Compound & Space group & Functional & Unscreened free-electron (Drude) plasma energy [eV] \\
\hline
TmCrS₄ & #1 & ML-r2SCAN & 1.0 \\
Cu₄Zn₄Al & #139 & ML-r2SCAN & 8.7 \\
CaIn4Ga2 & Cmmm & ML-r2SCAN & 6.1 \\
LaRhSb & Pnma & ML-r2SCAN & 3.0 \\